Rough figures, taken from calculations and perturbed at random.

Within the approximate HSE06 hybrid DFT approximation, the top of the highest hop in which the guest moves for diffusion of the P(N)-v(N) complex in gallium nitride (GaN) (charge state +1) takes the value 3.18 eV.
Next is diffusion of the Ti(Ni)-v(Ni) complex in nickel (Ni), where approximate r2SCAN meta-GGA puts the top of the highest hop in which the guest moves at 0.17 eV.
For the top of the highest hop in which the guest moves of diffusion of the Sb(Ge)-v(Ge) complex in germanium (Ge) (charge state -2, unpaired electrons: 1) (remark: At the lowest form or the saddle a carrier is only weakly bound, and spreads over much of the supercell; The program warned of excitonic_instability at the lowest form or on the highest hop, so an electronic state may not be the lowest), approximate r2SCAN meta-GGA yields about 0.7 eV.
For Sb migration by the vacancy mechanism in SiC (P63mc, 4H, on Si's site, paired with a vacancy of Si, charge +1, unpaired electrons: 2), we find the approximate r2SCAN meta-GGA top of the highest hop in which the guest moves to be 5.49 eV.
For a system consisting of Al migration by the vacancy mechanism in Au (Fm-3m, fcc, on Au's site, paired with a vacancy of Au), the approximate r2SCAN meta-GGA top of the highest hop in which the guest moves is about 0.37 eV.
According to approximate r2SCAN meta-GGA, the top of the highest hop in which the guest moves for diffusion of the Zn(Pt)-v(Pt) complex in platinum (Pt) equals about 0.19 eV.
If approximate r2SCAN meta-GGA is used for B migration by the vacancy mechanism in InP (F-43m, zinc-blende, on In's site, paired with a vacancy of In, charge -3), the resulting top of the highest hop in which the guest moves is 2.48 eV.
Modelling diffusion of the C(N)-v(N) complex in orthorhombic disilicon dinitride oxide (Cmc21, charge state 0) with approximate r2SCAN meta-GGA, one finds that the top of the highest hop in which the guest moves is 4.68 eV.
With exchange and correlation described by approximate r2SCAN meta-GGA, the top of the highest hop in which the guest moves for diffusion of the Ni(Zn)-v(Zn) complex in zinc oxide (ZnO) (charge state -2, unpaired electrons: 2) is about 1.1 eV.
We consider diffusion of the F(O)-v(O) complex in bixbyite indium oxide (Ia-3, charge state +1) (remark: r2SCAN's barrier changed by -0.48 eV from the smaller supercell to the larger, so it may not be converged in the cell's size; The final single points moved r2SCAN's barrier by +0.17 eV, so it depends on the k-points, or on which electronic state a run finds; At the lowest form or the saddle a carrier is only weakly bound, and spreads over much of the supercell), for which the approximate r2SCAN meta-GGA top of the highest hop in which the guest moves is 1.06 eV.
Property: top of the highest hop in which the guest moves; system: diffusion of the Ru(Rh)-v(Rh) complex in rhodium (Rh); approximate r2SCAN meta-GGA value: about 2.2 eV.
